Rough figures, taken from calculations and perturbed at random.

We consider As on Te's site next to a vacancy of Cd in zinc-blende CdTe (F-43m) (remark: the host may rearrange around As_Te–v_Cd(0); As_Te–v_Cd can rearrange into a lower defect), for which the approximate HSE06 metastable transition level ε(+/0) measured down from the CBM is 0.66 eV.
The metastable transition level ε(-/2-) measured down from the CBM for the O-Zr pair (O<sub>i</sub>–Zr<sub>Hf</sub>) in m-HfO<sub>2</sub>, according to approximate HSE06, is 4.34 eV.
The value we adopt for the approximate HSE06 metastable transition level ε(+/0) measured down from the CBM of the vacancy-N pair (Vac<sub>O</sub>–N<sub>O</sub>) in Ga1 In1 O4 Zn1 (P2/m, ordered alloy phase) is about 0.15 eV.
The approximate HSE06 functional places the metastable transition level ε(4+/3+) measured down from the CBM for the vacancy-Sn pair (Vac<sub>O</sub>–Sn<sub>Zn</sub>) in wurtzite ZnO (remark: Sn_Zn–v_O(+4) may not be converged) at 1.66 eV.
For the metastable transition level ε(4+/3+) measured down from the CBM for the N-C pair (N<sub>O</sub>–C<sub>O</sub>) in sapphire (Al<sub>2</sub>O<sub>3</sub>) (remark: the host may rearrange around C_O–N_O(+3)), the approximate HSE06 value is 7.57 eV.
For reference, the approximate HSE06 metastable transition level ε(0/-) measured down from the CBM for the F-Ca pair (F<sub>N</sub>–Ca<sub>Ga</sub>) in wurtzite GaN is about 0.45 eV.
The approximate HSE06 result for the metastable transition level ε(2+/+) measured down from the CBM of the H-H pair (H<sub>i</sub>–H<sub>i</sub>) in h-BN (remark: H_i–H_i(+2) is lower with its parts further apart) is 3.94 eV.
Question: For Mg on Al's site next to N on O's site in rhombohedral LaAlO3 (R-3c) (remark: Mg_Al–N_O(+1) has rearranged away from the named sites; the host may rearrange around Mg_Al–N_O(+1); Mg_Al–N_O(0) is lower with its parts further apart), what is the metastable transition level ε(+/0) measured down from the CBM in approximate HSE06? Answer: about 3.71 eV.
Applied to the vacancy-In pair (Vac<sub>Se</sub>–In<sub>Zn</sub>) in zinc-blende ZnSe (F-43m), approximate HSE06 gives the metastable transition level ε(0/-) measured down from the CBM as 0.81 eV.
Using approximate HSE06, we find that the metastable transition level ε(-/2-) measured down from the CBM for the Y-F pair (Y<sub>Hf</sub>–F<sub>O</sub>) in ordered Hf<sub>0.5</sub>Zr<sub>0.5</sub>O<sub>2</sub> (Pc, ordered alloy phase) is about 0.65 eV.
With approximate HSE06, the metastable transition level ε(-/2-) measured down from the CBM for the vacancy-Ta pair (Vac<sub>Hf</sub>–Ta<sub>Hf</sub>) in ordered Hf<sub>0.5</sub>Zr<sub>0.5</sub>O<sub>2</sub> (Pc, ordered alloy phase) is 3.7 eV.
With approximate HSE06, the metastable transition level ε(2+/+) measured down from the CBM for the Zr-Si pair (Zr<sub>La</sub>–Si<sub>La</sub>) in A-La<sub>2</sub>O<sub>3</sub> is about 0.61 eV.
